Neither calculated nor measured, every value below is a machine-learned model's estimate of what the named method would find. Some random noise has been added.

In the ML-predicted r2SCAN description of an interstitial Au atom placed at the TaRh3-on-SiGe(001) interface (remark: an idealized interface), the segregation energy per atom (most stable interface position minus a position inside the semiconductor) is about -1.6 eV.
Based on ML-predicted r2SCAN, the interfacial segregation energy for Ni at an interstitial site at the boundary between Si(001) and a film of Pd2As (remark: an idealized interface) is estimated at about -0.8 eV.
The segregation energy (negative when the best interface site is more stable than a site inside the semiconductor) obtained with ML-predicted r2SCAN for Ru at an interstitial site at the plane of contact between BaGe and Si(001) (remark: an idealized interface) is -0.9 eV.
The segregation energy (final minus initial energy as the dopant leaves the semiconductor interior for the best interface site) for TaRu on SiGe(001) with a single Co interstitial at the interface (remark: an idealized interface), according to ML-predicted r2SCAN, is about -3.1 eV.
With exchange and correlation described by ML-predicted r2SCAN, the dopant segregation energy (positive if the dopant prefers the semiconductor interior to every interface site) for a substitutional In atom at the interface between Sb and Si(001) (remark: an idealized interface) is -1.3 eV.
Here the segregation energy per dopant atom for an interstitial vanadium atom at an interface site in the SrGe/Si(110) stack (remark: an idealized interface) is given by ML-predicted r2SCAN as -1.8 eV.
Applied to one vanadium atom in an interstitial position at the junction of HfW2 and Si(110) (remark: an idealized interface), ML-predicted r2SCAN gives the best-site segregation energy as about -3.0 eV.
System: the Cu interstitial at the plane of contact between IrGe and Si(111) (remark: an idealized interface); functional: ML-predicted r2SCAN; segregation energy (final minus initial energy as the dopant leaves the semiconductor interior for the best interface site): -1.4 eV.
